Compound; Space group; Case; Theory; Remark; (0/+1) level relative to the valence band maximum [eV]
Zn2SnGeP4; I-4; point defect V(Sn); ML-HSE06; further charges may be stable; 0.45
Mg2SeS; P3m1; point defect Se(i); ML-r2SCAN with HSE06 band edges; further charges may be stable; 0.79
holmium tantalate; I41/amd; point defect Ta(i); ML-r2SCAN with HSE06 band edges; "further charges may be stable; 4f levels left out"; 4.65
strontium iridium telluride (Sr3Ir2Te3); P-4; point defect Ho(Te); ML-HSE06; "further charges may be stable; 4f levels left out"; 0.49
cesium strontium phosphide (CsSrP); Pnma; point defect Cs(i); ML-HSE06; further charges may be stable; 2.15
magnesium hafnium nitride (MgHfN2); I41/amd; point defect H(i); ML-r2SCAN with HSE06 band edges; further charges may be stable; 1.75
magnesium mercury cadmium selenide (MgHgCd2Se4); I-42m; point defect La(Hg); ML-DD-RSH-CAM; further charges may be stable; 2.14
BeSiAsP; Cc; point defect V(As); ML-DD-RSH-CAM; further charges may be stable; 0.91
magnesium erbium selenide (MgEr2Se4); P21/c; point defect Br(Se); ML-HSE06; "further charges may be stable; 4f levels left out"; 2.36
silicon carbide; P63mc; point defect P(Si); ML-HSE06; further charges may be stable; 2.95
rubidium dysprosium oxide (RbDyO2); R-3m; point defect Zr(Dy); ML-r2SCAN with HSE06 band edges; "further charges may be stable; 4f levels left out"; 4.69
strontium lanthanum scandium oxide (Sr2LaScO6); P21/c; point defect V(Sc); ML-r2SCAN with HSE06 band edges; further charges may be stable; 1.08
rubidium cadmium chloride; Pnma; point defect O(Cl); ML-HSE06; further charges may be stable; 1.42
YAgS2; Pnma; interstitial Ag; ML-HSE06; further charges may be stable; 2.67
strontium gallium aluminum selenide (Sr2GaAlSe5); Cmc21; point defect Na(Sr); ML-HSE06; further charges may be stable; 0.21
actinium molybdenum oxide (Ac2Mo3O12); Pba2; point defect Co(Mo); ML-r2SCAN with HSE06 band edges; further charges may be stable; 1.36
MgCN2; R-3m; Mg on N's site; ML-r2SCAN with HSE06 band edges; further charges may be stable; 3.15
AgBi2Se3Cl; P21/m; Zr on Bi's site; ML-HSE06; further charges may be stable; 1.12
C11H10Br2N4; C2/c; Nd on H's site; ML-HSE06; "further charges may be stable; 4f levels left out"; 1.97
Ba8Al10O5(GaO3)12; P-1; point defect O(i); ML-r2SCAN with HSE06 band edges; further charges may be stable; 1.05
Ga2Al2As2O9; Pbam; point defect Si(Ga); ML-HSE06; further charges may be stable; 3.56
lanthanum zirconate; C2/m; point defect Sc(La); ML-r2SCAN with HSE06 band edges; further charges may be stable; 0.94
barium strontium oxide (Ba4SrO5); I4/m; point defect Eu(Sr); ML-r2SCAN with HSE06 band edges; further charges may be stable; 2.63
Mo2SiO5; R-3c; point defect H(i); ML-HSE06; further charges may be stable; 1.88